{"compound": "orthorhombic silver cadmium aluminum sulfide AgCd2AlS4", "space_group": "Pmn21, no. 31", "method": "ML-GW (G0W0@r²SCAN)", "predicted band gap E_g [eV]": 2.88}